Approximate values: calculated results with some random noise added.

The entry for the germanium-silicon pair (Ge_Y–Si_Y) in C-type yttria records the approximate DFT (r2SCAN) transition level above valence band (+3/+2) as 0.26 eV.
For a tungsten-on-zirconium substitution in monoclinic zirconium dioxide (P2_1/c), approximate hybrid DFT (HSE06) gives the transition level above valence band (+1/0) as about 3.36 eV.
If approximate PBE0 is used for the magnesium-strontium pair (Mg_Hf–Sr_Hf) in HZO (Pc, compositionally ordered alloy) (remark: the host may rearrange around Mg_Hf–Sr_Hf(-2)), the resulting transition level above valence band (-2/-4) is 2.01 eV.
Here the transition level above valence band (+3/+1) for the carbon-nitrogen pair (C_O–N_O) in ferroelectric orthorhombic hafnia is given by approximate hybrid DFT (HSE06) as about 2.68 eV.
The transition level above valence band (+2/+1) for the lanthanum-vacancy pair (La_Hf–V_O) in hafnon (hafnium silicate), according to approximate hybrid DFT (HSE06), is about -0.1 eV.
In the approximate hybrid DFT (HSE06) description of In on Zn's site next to a vacancy of Zn in zinc-blende ZnSe (F-43m) (remark: the host may rearrange around In_Zn–v_Zn(+1)), the transition level above valence band (+1/0) is 0.47 eV.
For the transition level above valence band (0/-1) of the boron-titanium pair (B_Si–Ti_Hf) in hafnium silicate (I4_1/amd), approximate hybrid DFT (HSE06) yields 1.06 eV.
We consider the silicon-silicon pair (Si_Al–Si_Al) in theta-aluminum oxide, for which the approximate DFT (r2SCAN) transition level above valence band (+2/0) is about 4.60 eV.
For the transition level above valence band (+2/+1) for the yttrium-yttrium pair (Y_Zr–Y_Zr) in monoclinic zirconium dioxide (P2_1/c) (remark: the host may rearrange around Y_Zr–Y_Zr(+2); the host may rearrange around Y_Zr–Y_Zr(+1)), the approximate PBE0 value is about 0.71 eV.
